Output of a DFT surrogate for possibly hypothetical materials (not calculations):

With ML-r2SCAN with hybrid band edges, we obtain for Be0.6Hf0.4O1.4/Ga2AsP (remark: a learned potential made the glass; this method failed a lab check) a CBO (Be0.6Hf0.4O1.4 − Ga2AsP) of 2.2 eV.
With ML-r2SCAN with hybrid band edges, we obtain for Hf0.8Mg0.2O1.1N0.47/GaN (remark: a learned potential made the glass; this method failed a lab check) a CBO (Hf0.8Mg0.2O1.1N0.47 − GaN) of 1.2 eV.
Calculations on Ta0.8P0.2O1.7/InAs with ML-r2SCAN with hybrid band edges (remark: a learned potential made the glass; this method failed a lab check) yield a CBO (Ta0.8P0.2O1.7 − InAs) of 2.7 eV.
With ML-r2SCAN with hybrid band edges, we obtain for amorphous CaZrO3 on GaN (remark: a learned potential made the glass; this method failed a lab check) a CBO (CaZrO3 − GaN) of 1.7 eV.
With ML-r2SCAN with hybrid band edges, we obtain for amorphous Nb0.8Y0.2O2.3 on GaAs (remark: a learned potential made the glass; this method failed a lab check) a CBO (Nb0.8Y0.2O2.3 − GaAs) of 0.8 eV.
With ML-r2SCAN with hybrid band edges, we obtain for Zr0.8Si0.2F2.4/4H-SiC (remark: a learned potential made the glass; this method failed a lab check) a CBO (Zr0.8Si0.2F2.4 − 4H-SiC) of 1.0 eV.
Calculations on amorphous Sm0.6Zr0.4O1.24N0.31 on 4H-SiC with ML-r2SCAN with hybrid band edges (remark: a learned potential made the glass; this method failed a lab check; 4f levels left out) yield a CBO (Sm0.6Zr0.4O1.24N0.31 − 4H-SiC) of -0.1 eV.
Calculations on amorphous Be0.8Si0.2O1.2 on GaN with ML-r2SCAN with hybrid band edges (remark: a learned potential made the glass; this method failed a lab check) yield a CBO (Be0.8Si0.2O1.2 − GaN) of 3.5 eV.
With ML-r2SCAN with hybrid band edges, we obtain for amorphous Hf0.5Y0.5O1.5N0.17 on GaN (remark: a learned potential made the glass; this method failed a lab check) a CBO (Hf0.5Y0.5O1.5N0.17 − GaN) of 1.5 eV.
With ML-r2SCAN with hybrid band edges, we obtain for amorphous N2O5 on InGaAs2 (remark: a learned potential made the glass; this method failed a lab check) a CBO (N2O5 − InGaAs2) of 3.1 eV.
With ML-r2SCAN with hybrid band edges, we obtain for SiO0.8N0.8/InGaAs2 (remark: a learned potential made the glass; this method failed a lab check) a CBO (Si1O0.8N0.8 − InGaAs2) of 3.8 eV.
Calculations on Si0.5Nb0.5O1.93N0.21/4H-SiC with ML-r2SCAN with hybrid band edges (remark: a learned potential made the glass; this method failed a lab check) yield a CBO (Si0.5Nb0.5O1.93N0.21 − 4H-SiC) of 0.3 eV.
Calculations on LaYO3/Si with ML-r2SCAN with hybrid band edges (remark: a learned potential made the glass; this method failed a lab check) yield a CBO (LaYO3 − Si) of 1.7 eV.
With ML-r2SCAN with hybrid band edges, we obtain for Lu0.6P0.4O1.16N0.5/4H-SiC (remark: a learned potential made the glass; this method failed a lab check) a CBO (Lu0.6P0.4O1.16N0.5 − 4H-SiC) of 1.6 eV.
Calculations on amorphous Ta0.6Nd0.4O2.1 on Si with ML-r2SCAN with hybrid band edges (remark: a learned potential made the glass; this method failed a lab check; 4f levels left out) yield a CBO (Ta0.6Nd0.4O2.1 − Si) of 1.2 eV.
Calculations on P0.7Al0.3O2.2/1L MoS2 with ML-r2SCAN with hybrid band edges (remark: a learned potential made the glass; this method failed a lab check) yield a CBO (P0.7Al0.3O2.2 − MoS2) of 2.9 eV.